These calculated values have been blurred a little, so none is exact.

For a complex of a Ta-for-Sn substitution and a Ga-for-Sn substitution (Ta_Sn–Ga_Sn) in cassiterite (stannic oxide), we find the approximate HSE transition level ε(+/0) measured from the VBM to be 0.05 eV.
The table lists the approximate r²SCAN transition level ε(2+/+) measured from the VBM for a complex of interstitial Be and an Al-for-Ga substitution (Be_i–Al_Ga) in gallium(III) nitride (remark: at or just beyond a band edge in HSE06) as about 2.44 eV.
System: Y on Ca's site next to interstitial H in CaF2 (Fm-3m) (remark: the host may rearrange around Y_Ca–H_i(-1); the host may rearrange around Y_Ca–H_i(-2)); functional: approximate HSE; transition level ε(-/2-) measured from the VBM: about 9.4 eV.
For reference, the approximate HSE transition level ε(3+/2+) measured from the VBM for N on O's site next to Ta on Hf's site in HfZrO4 (Pc, an ordered alloy) is about 1.8 eV.
With the approximate r²SCAN functional, the transition level ε(0/-) measured from the VBM for a complex of a Ge vacancy and a B-for-Si substitution (V_Ge–B_Si) in zinc-blende Si0.5Ge0.5 (an ordered alloy) (remark: B_Si–v_Ge(0) can rearrange into a lower defect; B_Si–v_Ge(-1) can rearrange into a lower defect) works out to 1.17 eV.
This section concerns a complex of a Hf-for-Si substitution and a B-for-Si substitution (Hf_Si–B_Si) in alpha-quartz silicon dioxide, whose transition level ε(0/-) measured from the VBM in approximate PBE0 is 2.46 eV.
[approximate r²SCAN] The transition level ε(2+/+) measured from the VBM for Mg on Si's site next to interstitial Na in alpha-quartz SiO2 (P3221) (remark: the host may rearrange around Mg_Si–Na_i(+2); the host may rearrange around Mg_Si–Na_i(+1)) is -0.73 eV.
Within the approximate PBE0 approximation, the transition level ε(4+/3+) measured from the VBM for N on O's site next to Si on Zr's site in monoclinic ZrO2 (P21/c) (remark: N_O–Si_Zr(+4) has rearranged away from the named sites) takes the value 1.53 eV.
Turning to a complex of interstitial H and a Ge-for-Si substitution (H_i–Ge_Si) in alpha-quartz silicon dioxide (P3221), the approximate HSE transition level ε(+/-) measured from the VBM amounts to 5.22 eV.
Approximate HSE puts the transition level ε(+/0) measured from the VBM for a complex of interstitial O and a Si-for-Zr substitution (O_i–Si_Zr) in monoclinic zirconium oxide at about 0.67 eV.
For a complex of interstitial H and an As-for-N substitution (H_i–As_N) in gallium(III) nitride, we find the approximate HSE transition level ε(+/-) measured from the VBM to be about 2.61 eV.
Note on Mg on B's site next to Si on B's site in h-BN (P63/mmc): transition level ε(+/0) measured from the VBM with approximate PBE0 is 1.99 eV.
In the approximate PBE0 description of a complex of a W-for-In substitution and a Sn-for-Ga substitution (W_In–Sn_Ga) in indium gallium zinc oxide (P2/m, an ordered alloy) (remark: Sn_Ga–W_In(+3) can rearrange into a lower defect; Sn_Ga–W_In(+2) can rearrange into a lower defect), the transition level ε(3+/2+) measured from the VBM is about 2.88 eV.
Approximate r²SCAN transition level ε(-/2-) measured from the VBM for Al on C's site next to a vacancy of C in C (Fd-3m): 2.5 eV.
For N on O's site next to a vacancy of Ga in β-Ga2O3 (C2/m) (remark: N_O–v_Ga(-4) may not be converged; N_O–v_Ga can rearrange into a lower defect), the transition level ε(3-/4-) measured from the VBM at the approximate PBE0 level of theory is about 4.30 eV.
